PaFeSb (space group F-43m) / ML-HSE / electronic part of the relative permittivity (ε_el) 22.4
potassium pyrovanadate (space group P63/mmc) / ML-HSE / electronic part of the relative permittivity (ε_el) 2.62